Rough figures, taken from calculations and perturbed at random

## monoclinic HfO2, Sn on Hf's site next to Sn on Hf's site
approximate HSE06 results
remark: some electrons of Sn_Hf–Sn_Hf(-4) may be the host's own; the host may rearrange around Sn_Hf–Sn_Hf(-4)
binding energy of the complex formed via Sn_Hf(-2) + Sn_Hf(-2) → Sn_Hf–Sn_Hf(-4): -1 eV